Properties predicted by machine learning for possibly hypothetical materials (not calculations):

ML-r²SCAN+rVV10 run on glassy Ca₀.₁₈As₀.₈₂ (remark: a learned potential made the glass) finished: Young's modulus of elasticity = 33.1 GPa
ML-HSE06 hybrid DFT run on Ba3(BO3)As (P63/mmc), Mo on As's site (remark: further charges may be stable) finished: acceptor ionization energy (0/−) = 1.79 eV
ML-r²SCAN+U run on ZnNi2O3 (Immm), (103) surface, from the bulk band edges finished: ionization energy = 5.06 eV
ML-r2SCAN meta-GGA run on Sr₃Pt₂O₇ (Cmcm) finished: electron effective mass m* = 1.26 m_0
ML-r2SCAN meta-GGA run on KCaP₃O₉ (P6̄c2) finished: static k value = 5.29
ML-HSE06 + spin-orbit coupling run on Sn/Si0.34375Ge0.65625 on GaAs(001) (remark: this method failed a lab check) finished: valence-band edge of the first layer above that of the second layer = 0.37 eV
ML-DFT (PBEsol) run on Y₅NiTeSe (P4/mmm) finished: predicted band gap = 0.00 eV
ML-r²SCAN+rVV10 run on CsC₆HO₄Cl₂·2H₂O(100) (P2₁/c), from the bulk band edges finished: ionization energy = 5.61 eV
ML-r2SCAN meta-GGA run on SrAu₄Ga (R3̄m) finished: plasma frequency ω_p = 5.32 eV
ML-r2SCAN meta-GGA run on Sc₄ZrCo₅ (P4/mmm) finished: plasma frequency ω_p = 3.86 eV
ML-r2SCAN meta-GGA run on thortveitite-type In₂Si₂O₇(110) finished: H adsorption energy (r2SCAN) = 0.29 eV
ML-r²SCAN+rVV10 run on Hg₂ZnO₃ (P2₁) finished: m_h* = 2.07 m_0
ML-r2SCAN meta-GGA run on Sr₁₉In₈N₇(210) (Fm3̄m) finished: E_surf = 0.70 J m-2
ML-r2SCAN meta-GGA run on ZnNi₃S₄ (P3m1) (remark: without LO-TO splitting) finished: highest optical phonon frequency at Γ = 380 cm⁻¹
ML-r2SCAN meta-GGA run on NbPd2 (P63/mmc) finished: electrical resistivity at 300 K = 26.9 μΩ cm
ML-r2SCAN meta-GGA run on crystalline AlHf on amorphous HfO2 with 4.5 O/nm² between them (remark: a learned potential made the glass; this method failed a lab check) finished: EWF = 3.59 eV
ML-r²SCAN+rVV10 with HSE06 band edges run on 1L-GaS in contact with VS₂ (remark: this method failed a lab check) finished: φ_Bn = 1.96 eV
ML-DFT (PBEsol) run on Y3O4 (Fd-3m), (110) surface finished: E_surf = 1.02 J m-2
ML-r²SCAN+rVV10 run on Pm-3m Sr3BiN(110) on Amm2 La4O4Se3(100) (remark: this method failed a lab check) finished: separation work = 0.94 J m-2
ML-r²SCAN+rVV10 run on HoAgS₂ (R3̄m) finished: rigidity modulus = 15.2 GPa
ML-r2SCAN meta-GGA run on Ba5Pd2 (C2/c) finished: electrical resistivity at 300 K = 143 μΩ cm
ML-HSE06 hybrid DFT run on Li₆Ca₇Sn₂P₆O₂₉ (P6̄m2) finished: predicted band gap = 5.02 eV
ML-HSE06 + spin-orbit coupling run on InₓAl₁₋ₓAs (x = 0.5)/In₀.₂₅Al₀.₆₂₅Ga₀.₁₂₅As₀.₃₁₂₅Sb₀.₆₈₇₅ heterostructure, coherently strained to (001)-oriented InP (remark: this method failed a lab check) finished: conduction-band edge of the second layer above that of the first layer = 0.48 eV
ML-r²SCAN+U run on Cu₉O₁₇ (P1̄) finished: compression modulus = 87 GPa
ML-r²SCAN+rVV10 run on Ag2SiSe3 (Imm2), (100) surface finished: ionization energy = 5.50 eV
ML-r²SCAN+rVV10 run on Pt(111)/HfAs₂(101̄) (C2/m) (remark: this method failed a lab check) finished: separation work = 2.83 J m-2
ML-r2SCAN meta-GGA run on Sn in Pd at 400 K finished: segregation free energy at grain boundaries (ΔF_seg) = -0.28 eV
ML-r2SCAN meta-GGA run on Ir (Fm3̄m), dilute solid solution of arsenic finished: dissolution energy from the elemental solute = 1.61 eV
ML-r²SCAN+rVV10 with HSE06 band edges run on 1L-PdSe₂ in contact with HfN(100) (remark: this method failed a lab check) finished: φ_Bn = 1.00 eV
ML-r2SCAN meta-GGA run on PaVSiO₆(0001) (P312) finished: E_surf = 1.24 J m-2
ML-r2SCAN meta-GGA run on ordered Ge₀.₁₂₅Si₀.₈₇₅N (P6₃mc) finished: predicted band gap = 2.71 eV
ML-r²SCAN with HSE06 band edges run on TiAl₂/diamond(110) Schottky junction (remark: this method failed a lab check) finished: φ_Bn = 4.34 eV